Estimates, from a fitted model

The room-temperature ML-estimated thermal conductivity k of HfNiSb comes to 15.4 W m⁻¹ K⁻¹. The room-temperature ML-estimated band-gap energy of TaCu3N4 comes to 1.68 eV. The room-temperature ML-estimated relative permittivity of Ba2DyVO6 comes to 24. The room-temperature ML-estimated band-gap energy of Co2.9In0.1O4 comes to 1.88 eV. The room-temperature ML-estimated thermal conductivity k of VTe3 comes to 11.4 W m⁻¹ K⁻¹. The room-temperature ML-estimated formation enthalpy of Rb2NaLuCl6 comes to -2.43 eV/atom. The room-temperature ML-estimated band-gap energy of BiN comes to 0.21 eV. The room-temperature ML-estimated band-gap energy of CsAsO(OH)4 comes to 5.27 eV. The room-temperature ML-estimated band-gap energy of Ba3Mn6P2As4 comes to 0.60 eV. The room-temperature ML-estimated formation enthalpy of Ge3Cl2O2 comes to -1.13 eV/atom. The room-temperature ML-estimated modulus of rigidity of EuFe2Ge2 comes to 52 GPa. The room-temperature ML-estimated band-gap energy of SrBi0.95Mn0.05ClO2 comes to 2.53 eV.